These notes report only estimates from a machine-learned model of what the named methods would give, not calculations or measurements. Some random noise has been added.

Checked the surrogate r2SCAN interfacial work of separation (both surfaces relaxed, impurity retained by the one that binds it more strongly) for the interface between Sn(100) and B-type pentoxide-type Ta2O5(100) containing 0.58 ML of P (remark: not checked against measurements) and got about 0.35 J/m².
For reference, the surrogate r2SCAN best-site segregation energy (interface minus semiconductor interior) for the Zn_i defect at the buried interface of Ti3Pt5-covered Si(111) (remark: an idealized interface) is -2.4 eV.
What does surrogate HSE06 give for the pair stabilization energy (energy saved by combining two neutral defects into a neutral complex) of a complex of a single Na interstitial and an extra Cl atom between lattice sites at nearest-neighbour separation in Si? 1.47 eV.
Checked the surrogate HSE06 total binding energy for a complex of one vacancy and two Be and one In on adjoining lattice sites in germanium (remark: all defects neutral) and got 2.2 eV.
Surrogate HSE06 puts the defect binding energy (pair and separate parts all uncharged, positive means bound) for the Zn interstitial and a single Y atom replacing Ge in adjacent positions in the germanium lattice at 3.1 eV.
The short answer is that the surrogate HSE06 neutral complex binding energy for the nearest-neighbour pair of the W-on-Ga substitution and P at a site normally held by O in InGaZnO4 is about 0.6 eV.
According to surrogate r2SCAN, the interfacial segregation energy for a single As atom replacing Si sitting between the HfN film and the Si(110) surface (remark: an idealized interface) equals -1.7 eV.
Question: For substitutional W on the Si site as a nearest neighbour of Ag occupying one Si site in Si (Fd-3m), what is the pair stabilization energy (energy saved by combining two neutral defects into a neutral complex) in surrogate HSE06? Answer: 0.6 eV.
The predicted bulk-to-interface segregation energy for an interstitial Ti atom at the interface of SiGe(110) with an overlayer of Tl (remark: an idealized interface), using surrogate r2SCAN, is -1.4 eV.
Modelling O substituting for P with an extra F atom between lattice sites as its nearest neighbour in GaP (F-43m) with surrogate HSE06, one finds that the neutral complex binding energy is 2.7 eV.
Using surrogate r2SCAN, we find that the best-site segregation energy (interface minus semiconductor interior) for an extra W atom between lattice sites at the PtGe/Si(111) interface (remark: an idealized interface) is -2.2 eV.
For the In(101)-on-Mn5Si3-type Ti5Si3(10-10) interface carrying 8.8 atoms of C per square nanometre (remark: this method has passed no lab check, and failed one on pairs that react), we find the surrogate r2SCAN+rVV10 work of separation (relaxed, with the impurity staying on whichever surface gives the lower energy) to be about 0.5 J/m².
The surrogate r2SCAN result for the bulk-to-interface segregation energy of Ga at a site normally held by Si at the interface of Si(001) with an overlayer of PtGe (MnP type) (remark: an idealized interface) is about -0.5 eV.
Within surrogate HSE06, the interstitial trapping energy for W at an interstitial site added to a vacancy decorated with one S on adjacent substitutional sites in germanium (remark: all defects neutral) comes to 2.5 eV.
We consider the vacancy-centred S2BV cluster in germanium, for which the surrogate HSE06 total association energy (energy released when the vacancy and all dopants come together, all species neutral) is 4.4 eV.
Method: surrogate r2SCAN; property: work of separation; structure: Bi(0001)/CuAl2-type Ta2Si(101) with Al at a coverage of 0.57 ML between film and substrate (remark: not checked against measurements); value: 0.8 J/m².
Entry for Na occupying one Ga site and one Hf atom in an interstitial position in adjacent positions in the Ga2O3 (C2/m) lattice (remark: all defects neutral): surrogate HSE06 binding energy = 7.4 eV.
